compound, space group, case, method, remark, result
melt-quenched amorphous Ca0.2Ge0.38Te0.42, -, -, ML-r²SCAN+rVV10, a learned potential made the glass, elastic modulus 33.0 GPa
orthorhombic CdZn21Be2P48, No. 63, temperature: 300, ML-r²SCAN+rVV10, -, r2SCAN-BTE orientationally averaged lattice thermal conductivity at 300 K in the isotopically pure limit 4.2 W/mK
triclinic SiMoWO8, No. 1, -, ML-r²SCAN, -, electron effective mass m* 1.81 m_e
TeCuPb, P-62m, -, ML-r²SCAN, -, ρ(300 K) 65 μΩ-cm
AlGaN2 (10-10) covered by HfPd3, -, -, ML-r²SCAN with HSE06 band edges, this method failed a lab check, barrier height ΦBn 1.83 eV
single-layer BiOBr on an Os (10-10) electrode, -, -, ML-r²SCAN+rVV10, -, Wad (unrelaxed) 0.64 J m-2
trigonal GaHgYGe(0001) slab, No. 164, -, ML-RPBE, -, DFT-RPBE adsorption energy E_ads of O 1.58 eV
"Al0.5Ga0.5P0.8125Sb0.1875/Sn0.03125Ge0.96875 heterojunction, (001) orientation, at the in-plane lattice constant of GaAs", -, -, ML-HSE06 + spin-orbit coupling, this method failed a lab check, conduction band discontinuity ΔEc (positive if higher in Ge0.96875Sn0.03125) 0.00 eV
monoclinic PuZnMgO6, No. 15, -, ML-r²SCAN+U, -, electron effective mass m* 11.1 m_e
monoclinic InSi4P, No. 5, -, ML-r²SCAN, -, r2SCAN-BTE orientationally averaged lattice thermal conductivity at 300 K in the isotopically pure limit 15.9 W/mK
triclinic SnCo2Fe12Ga10, No. 1, -, ML-PBEsol, -, G 70 GPa
tetragonal Nb2Ca3O8, No. 88, -, ML-r²SCAN, -, high-frequency dielectric constant ε∞ 3.93
rhombohedral UFe2ZnO6, No. 146, -, ML-r²SCAN+U+rVV10, -, B0 159 GPa
melt-quenched amorphous Bi0.43Ta0.3Ga0.18Pb0.09O1.755, -, -, ML-r²SCAN+rVV10, a learned potential made the glass, gravimetric density 7.88 g/cm^3
WO3 (−101) covered by Rh (111), -, -, ML-r²SCAN+rVV10 with HSE06 band edges, -, barrier height ΦBn 0.06 eV
P4/nmm BiOI(001) on P42/mnm GeO2(100), -, -, ML-r²SCAN+rVV10 with HSE06 band edges, -, valence band discontinuity ΔEv (positive if higher in BiOI) 2.46 eV
orthorhombic Ti3CuYCa, No. 69, -, ML-r²SCAN, -, B0 59 GPa
rutile-type RuO2 (101)/tetragonal InGaAs2 (100) [zincblende (110)] junction, -, -, ML-r²SCAN+rVV10, this method failed a lab check, work of interfacial separation 1.10 J m-2
a-Ti0.6Zr0.4O2 on a Si substrate, -, -, ML-r²SCAN with hybrid band edges, a learned potential made the glass; this method failed a lab check, CBO (Ti0.6Zr0.4O2 relative to Si) 0.32 eV
Sr-terminated SrZrO3 (010) covered by Pb (111), -, -, ML-r²SCAN+rVV10 with HSE06 band edges, -, barrier height ΦBn 2.18 eV
tetragonal AcLi2AsSe4, No. 121, -, ML-r²SCAN, -, r2SCAN-calculated ε_inf 7.61
AlAs0.4375P0.5625/Al0.25Ga0.75As0.4375P0.5625 on Zn0.625Cd0.375S(001), -, -, ML-HSE06 + spin-orbit coupling, this method failed a lab check, conduction band discontinuity ΔEc (positive if higher in Al0.25Ga0.75As0.4375P0.5625) 0.41 eV
W(110) on BiOCl(001) (matlockite structure), -, -, ML-r²SCAN+rVV10 with HSE06 band edges, -, barrier height ΦBn -0.11 eV
cubic Cr4AlMnS8, No. 216, -, ML-HSE06, -, predicted band gap Eg 0.00 eV